Estimates from a network trained on simulations for possibly hypothetical materials (not first-principles results):

Q: What does ML-r2SCAN with HSE06 band edges give for a Zr2Ag/O-terminated diamond(100) Schottky contact (remark: this method failed a lab check)?
A: The Schottky barrier Φn is 3.28 eV.

Task: estimate the ML-r2SCAN with HSE06 band edges result for TiPt3 on AlN(0001) (remark: this method failed a lab check).
Answer: Schottky barrier Φn 3.29 eV

Task: estimate the ML-r2SCAN with HSE06 band edges result for a ScAs/Si(100) Schottky contact (remark: this method failed a lab check).
Answer: Schottky barrier Φn 0.25 eV

Q: What does ML-r2SCAN with HSE06 band edges give for a TiC/GaN(000-1) Schottky contact (remark: this method failed a lab check)?
A: The Schottky barrier Φn is 0.13 eV.

Task: estimate the ML-r2SCAN with HSE06 band edges result for a PtSn4/Ge(111) Schottky contact (remark: this method failed a lab check).
Answer: Schottky barrier Φn 0.69 eV

Q: What does ML-r2SCAN with HSE06 band edges give for VPt on CdS(0001) (remark: this method failed a lab check)?
A: The Schottky barrier Φn is -0.02 eV.

Q: What does ML-r2SCAN with HSE06 band edges give for a PtCoO2/β-Ga2O3(-201) Schottky contact (remark: this method failed a lab check)?
A: The Schottky barrier Φn is 2.00 eV.

Q: What does ML-r2SCAN with HSE06 band edges give for a TaPd2/ZnO(10-10) Schottky contact (remark: this method failed a lab check)?
A: The Schottky barrier Φn is -0.18 eV.

Q: What does ML-r2SCAN with HSE06 band edges give for a CaPb3/AlN(000-1) Schottky contact (remark: this method failed a lab check)?
A: The Schottky barrier Φn is 2.81 eV.

Task: estimate the ML-r2SCAN with HSE06 band edges result for MoPt2Si3 on AlGaAs2(001) (remark: this method failed a lab check).
Answer: Schottky barrier Φn 1.02 eV

Q: What does ML-r2SCAN with HSE06 band edges give for a TaCr2/GaP(100) Schottky contact (remark: this method failed a lab check)?
A: The Schottky barrier Φn is 1.12 eV.

Task: estimate the ML-r2SCAN with HSE06 band edges result for a NbCr2/H-terminated diamond(111) Schottky contact (remark: this method failed a lab check).
Answer: Schottky barrier Φn 4.09 eV

Q: What does ML-r2SCAN with HSE06 band edges give for ScAg on β-Ga2O3(100) (remark: this method failed a lab check)?
A: The Schottky barrier Φn is 0.02 eV.

Q: What does ML-r2SCAN with HSE06 band edges give for Mo5Si3 on InAs(001) (remark: this method failed a lab check)?
A: The Schottky barrier Φn is -0.35 eV.

Task: estimate the ML-r2SCAN with HSE06 band edges result for a PdGa5/Si(110) Schottky contact (remark: this method failed a lab check).
Answer: Schottky barrier Φn 0.74 eV

Q: What does ML-r2SCAN with HSE06 band edges give for a ReO3/AlGaAs2(001) Schottky contact (remark: this method failed a lab check)?
A: The Schottky barrier Φn is 1.37 eV.

Task: estimate the ML-r2SCAN with HSE06 band edges result for VZn3 on c-BN(110) (remark: this method failed a lab check).
Answer: Schottky barrier Φn 2.86 eV

Task: estimate the ML-r2SCAN with HSE06 band edges result for a CrGe/GaAs(100) Schottky contact (remark: this method failed a lab check).
Answer: Schottky barrier Φn 0.65 eV

Q: What does ML-r2SCAN with HSE06 band edges give for an AuCu/O-terminated diamond(110) Schottky contact (remark: this method failed a lab check)?
A: The Schottky barrier Φn is 3.11 eV.

Task: estimate the ML-r2SCAN with HSE06 band edges result for a TiPt8/InAlP2(110) Schottky contact (remark: this method failed a lab check).
Answer: Schottky barrier Φn 1.12 eV

Task: estimate the ML-r2SCAN with HSE06 band edges result for a NbB2/Ga2AsSb(001) Schottky contact (remark: this method failed a lab check).
Answer: Schottky barrier Φn 0.08 eV

Q: What does ML-r2SCAN with HSE06 band edges give for a PdH/ZnO(0001) Schottky contact (remark: this method failed a lab check)?
A: The Schottky barrier Φn is 0.60 eV.

Q: What does ML-r2SCAN with HSE06 band edges give for an Au2Ga/GaN(0001) Schottky contact (remark: this method failed a lab check)?
A: The Schottky barrier Φn is 1.03 eV.

Q: What does ML-r2SCAN with HSE06 band edges give for a ZrRu/4H-SiC(000-1) Schottky contact (remark: this method failed a lab check)?
A: The Schottky barrier Φn is 1.82 eV.